# A fitted model's guesses for possibly hypothetical materials (not calculations)

crystal; symmetry; theory; remark; result
SrBi4O6Cl2; I4/mmm; ML-r2SCAN+rVV10; -; predicted band gap 1.28 eV
tin(100) on titanium carbide (001) (rock salt structure); -; ML-r2SCAN+rVV10; this method failed a lab check; work of separation 1.33 J/m²
BaSr15Ca12Mg3; C2/m; ML-r2SCAN; -; plasma frequency 1.87 eV
RbRh3Se5; C2/m; ML-r2SCAN; -; predicted band gap 0.31 eV
La3Sm5; Cmmm; ML-r2SCAN; -; plasma frequency 3.19 eV
Sr2Hf2Ir2Pd; P3m1; ML-r2SCAN; -; predicted band gap 0.00 eV
Al0.5Ga0.5As0.5Sb0.5/In0.5625Ga0.4375As on InP(001); -; ML-HSE06 + spin-orbit coupling; this method failed a lab check; hole barrier from the first layer into the second 0.15 eV
HgBe7Te8; P1; ML-r2SCAN; -; electronic permittivity by r2SCAN 7.50